ML-r2SCAN+rVV10 gives BMgOP (space group No. 139) a formation energy from the elements of -1.3 eV per atom.
ML-r2SCAN+rVV10 gives P4/nmm ThOTe(001) on I41/amd Mg2NF(001) (remark: this method failed a lab check) an interfacial work of separation of 0.4 J/m2.
ML-DFT-r2SCAN predicts that In₃MoZr (space group No. 67) has a predicted band gap of 0.0 eV.
ML-DFT-r2SCAN predicts that LiS₄Ti₃ (space group No. 148) has a formation energy from the elements of -1.6 eV per atom.
ML-r2SCAN+rVV10 gives Cs₂GdH₆Na (space group No. 225) a formation energy from the elements of -0.4 eV per atom.
ML-r2SCAN+rVV10 with HSE06 band edges gives Si on Al's site in InAlP2 (space group R3m) (remark: further charges may be stable) a charge-state transition level (+1/0) referenced to the VBM of 2.1 eV.
ML-r2SCAN with HSE06's shift gives a-Zr₂₄Si₅Hf₄.₃O₆₆.₇ (remark: a learned potential made the glass; this method failed a lab check) a predicted Tauc gap of 5.2 eV.
ML-r2SCAN+rVV10 gives the Mg_Hg + Hg_Mg antisite pair in Hg₂MgS₃ (space group No. 9) (charge: 0) a site-exchange energy for two neighboring atoms of 0.0 eV.
ML-DFT-r2SCAN gives a (202̄3)-oriented N₃Sc₂Ta surface (space group No. 194) a vacuum work function of 3.2 eV.
ML-DFT (LDA) gives the (110) surface of GeAl (space group P4/mmm) a surface formation energy of 0.8 J/m2.
an ML model of the study of a defect (r2SCAN, against HSE06's band edges) gives interstitial H in Si2ON2 (space group Cmc21) (remark: further charges may be stable) a defect formation energy (DFE) with E_F at the center of the band gap, under defect-favoring growth conditions of 2.1 eV.
ML-r2SCAN with HSE06 band edges gives the point defect Co_Mg in LaMg₂N₄Nb (space group No. 31) (remark: further charges may be stable) a charge-state transition level (0/−1) referenced to the VBM of 2.8 eV.
ML-r2SCAN+rVV10 with HSE06 band edges gives cubic Cu (100) on cubic BP (111)B (remark: this method failed a lab check) a Schottky barrier to the conduction band of 1.2 eV.
ML-r2SCAN with HSE06's shift predicts that a-Hf₁₆.₇Zr₁₃Si₃.₇O₆₆.₇ (remark: a learned potential made the glass; this method failed a lab check) has a predicted Tauc gap of 5.3 eV.
ML-DFT-r2SCAN gives SrAlInPd (space group Imma) a room-temperature resistivity of 22 μΩ-cm.
ML-DFT-r2SCAN predicts that amorphous gallium-molybdenum-copper-nitrogen (34 at.% Ga, 33 at.% Mo, 23 at.% Cu and 10 at.% N) (remark: a learned potential made the glass) has a formation energy per atom of 0.0 eV per atom.